Predictions of a model fitted to DFT for possibly hypothetical materials:

- DyPoBr (space group Pmmn, No. 59): ML-r2SCAN+rVV10 (remark: 4f levels left out) estimated Eg 1.25 eV
- InGdN2 (space group I-42d), at 300 K: ML-r²SCAN isotopically pure lattice thermal conductivity 23.8 W m-1 K-1
- ZnMg30CuO32 (space group P4/mmm, No. 123): ML-r²SCAN estimated Eg 0.90 eV
- Os(0001) on BaF2(111) (fluorite structure): ML-r2SCAN+rVV10 with HSE06 band edges ΦBn 3.66 eV
- non-crystalline SiAsSbTe (atomic ratio Si:As:Sb:Te = 37:15:21:27): ML-r2SCAN+D3 (remark: a learned potential made the glass) estimated band gap excluding tail states 1.17 eV
- Ti3Ga2Al3 (space group P4/mbm): ML-r²SCAN elastic shear modulus 84 GPa
- Sr3SiO4Br2 (space group P-1, No. 2): ML-r²SCAN K0 47.3 GPa
- KSn4P3O12 (space group R3c, No. 161): ML-HSE06 electronic part of the relative permittivity (εel) 3.13
- amorphous Sc52S22Al17Ta9 oxide: ML-HSE06 (remark: a learned potential made the glass) estimated electronic band gap taking tail states into account 5.24 eV
- Bi2SnSe4 (space group R-3m, No. 166): ML-r2SCAN+rVV10 (remark: without LO-TO splitting) highest optical phonon frequency at Γ 176 cm-1
- In(001)–ML PtTe2 interface: ML-r2SCAN+rVV10 work of separation without relaxation 0.52 J m⁻²
- tungsten containing dissolved vanadium at 400 kelvin: ML-r²SCAN GB segregation free energy -0.23 eV